Compound & Space group & Case & Method & Remark & Result \\
\hline
NaGdTiO$_{4}$ & Pnma & - & ML-r2SCAN & - & electronic permittivity 3.65 \\
amorphous Ga$_{48}$Te$_{18}$Se$_{34}$ & - & - & ML-r2SCAN with HSE06's shift & a learned potential made the glass; this method failed a lab check & estimated Tauc gap 1.32 eV \\
CoAl on ZnSe(001) & - & - & ML-r2SCAN & - & interface energy 1.22 J/m² \\
AlGaAs (Al fraction 0.625)/InAlAs (In fraction 0.125) (substrate: AlAs(001)) & - & - & ML-HSE06 + spin-orbit coupling & this method failed a lab check & hole barrier from the first layer into the second 0.10 eV \\
Ni$_{2}$Si(210)/Tl(0001) interface & - & - & ML-r2SCAN+rVV10 & this method failed a lab check & work of separation 1.64 J/m² \\
Zr$_{2}$MoO$_{7}$ & C2/c & - & ML-r2SCAN+rVV10 & - & shear modulus 50 GPa \\
ThPd$_{5}$ (11$\bar{2}$1) surface & P6/mmm & - & ML-r2SCAN & - & work function 4.31 eV \\
CoCu–a-ZrO$_{2}$ interface & - & - & ML-r2SCAN & a learned potential made the glass & unrelaxed work of separation 1.33 J/m² \\
CaZn$_{2}$Mo$_{2}$O$_{5}$ & Immm & - & ML-DD-RSH-CAM with spin-orbit coupling & - & estimated band gap 1.63 eV \\
Nb$_{3}$Ag–a-Al$_{2}$O$_{3}$ interface, interfacial oxygen 7 nm⁻² & - & - & ML-r2SCAN & a learned potential made the glass; this method failed a lab check & effective work function 4.58 eV \\
Hf$_{5}$Ga$_{3}$Si$_{10}$O$_{6}$ & P6$_{3}$/mcm & - & ML-r2SCAN & - & mean linear thermal expansion at 300 K 7.2 ppm/K \\
BL CrI & - & - & ML-r2SCAN+rVV10 & this method failed a lab check & work of separation 0.249 J/m² \\
BaSrPd & Pnma & - & ML-r2SCAN & - & formation energy -0.42 eV per atom \\
crystalline Ta3Pb on amorphous HfSiO4 & - & - & ML-r2SCAN & a learned potential made the glass; this method failed a lab check & effective work function 4.21 eV \\
In$_{3}$S$_{4}$ & R$\bar{3}$m & - & ML-r2SCAN+rVV10 & - & bulk modulus 41.4 GPa \\
AgGaS$_{2}$(110) (I$\bar{4}$2d) covered by NaLuS$_{2}$(10$\bar{1}$4) (R$\bar{3}$m) & - & - & ML-r2SCAN+rVV10 with HSE06 band edges & - & valence offset (film less substrate) -0.56 eV \\
ZnNiAs & P$\bar{6}$2m & - & ML-PBEsol & - & phonon-limited resistivity at 300 K 34.1 μΩ cm \\
InN(0001)A (P6$_{3}$mc) covered by MgBr$_{2}$(0001) (P$\bar{3}$m1) & - & - & ML-r2SCAN+rVV10 with HSE06 band edges & - & valence offset (film less substrate) -2.14 eV \\
BaSi$_{6}$ deposited on β-Ga$_{2}$O$_{3}$(001) & - & - & ML-r2SCAN with HSE06 band edges & this method failed a lab check & electron barrier -0.21 eV \\
TiO2-terminated BaTiO$_{3}$(001)/CuPd(110) interface & - & - & ML-r2SCAN+rVV10 & this method failed a lab check & work of separation 1.48 J/m² \\
Mn$_{9}$Se$_{8}$ & P$\bar{4}$m2 & - & ML-r2SCAN & without LO-TO splitting & highest zone-center phonon 252 cm⁻¹ \\
amorphous Hf71W16La10Ta3 oxide & - & - & ML-r2SCAN & a learned potential made the glass & static dielectric constant 17.9 \\
MgF$_{2}$(100) (P4$_{2}$/mnm) grown on BeO(10$\bar{1}$0) (P6$_{3}$mc) & - & - & ML-r2SCAN+rVV10 & this method failed a lab check & work of separation 0.90 J/m² \\
amorphous 23.2Ga$_{2}$O$_{3}$–46.5ZnO–24.5WO$_{3}$–5.8In$_{2}$O$_{3}$ (mol%) & - & - & ML-r2SCAN+rVV10 & a learned potential made the glass & Young's modulus 75 GPa \\
Al2GeSiAs2O12 & Cmm2 & N on O's site & ML-r2SCAN with HSE06 band edges & further charges may be stable & transition level above valence band (+1/0) 0.35 eV \\
Cu$_{4}$O(VO$_{4}$)$_{2}$ & P$\bar{1}$ & - & ML-r2SCAN and HSE06 & - & electronic permittivity 4.43 \\
GaRuO$_{4}$ & I4$_{1}$md & - & ML-HSE06 & - & estimated band gap 1.40 eV \\
HgBeTe2 & P-42c, No. 112 & - & ML-r2SCAN and r2SCAN+rVV10 & - & electronic permittivity 9.4 \\
LaAlO$_{3}$(10$\bar{1}$0)/Sb(0001) interface & - & - & ML-r2SCAN+rVV10 & this method failed a lab check & work of separation 0.34 J/m² \\
K$_{2}$RbScBi$_{2}$ & P$\bar{1}$ & - & ML-r2SCAN+rVV10 & - & electron effective mass 0.41 electron masses \\
Zr$_{6}$AuBi$_{2}$ & P$\bar{6}$2m & Bi_Au–Au_Bi double antisite, charge: 0 & ML-r2SCAN & - & energy to exchange two nearby atoms 1.14 eV \\
β-silicon nitride-structured Si$_{3}$N$_{4}$(10$\bar{1}$0)/Pd(001) interface & - & - & ML-r2SCAN+rVV10 with HSE06 band edges & - & electron barrier 4.00 eV \\